At the ML-r2SCAN level, BiCrO7V (Pca21) shows an optical dielectric constant calculated with r2SCAN of 4.85.